Compound & Space group & Functional & Largest longitudinal open-circuit electric field per unit uniaxial stress [mV m/N] \\
\hline
Cu$_{2}$MgSiSe$_{3}$S & Cm & ML-DFT-r2SCAN & 37 \\
LiCS3 & C2 & ML-DFT-r2SCAN & 115 \\
Be2GeSiAs4 & I-4 & ML-r2SCAN+rVV10 and r2SCAN & 11 \\
Th$_{3}$Bi$_{4}$ & I$\bar{4}$3d & ML-r2SCAN+rVV10 and r2SCAN & 16 \\
ScIrS$_{3}$ & P6$_{3}$mc & ML-DFT-r2SCAN & 34 \\
NiLaFeWO$_{6}$ & P1 & ML-r2SCAN+U and HSE06 & 15 \\
Zn$_{4}$Ga$_{2}$Cu$_{2}$AsSe$_{9}$S & R3 & ML-r2SCAN+rVV10 and r2SCAN & 28 \\
YPdBr & F$\bar{4}$3m & ML-DFT-r2SCAN & 48 \\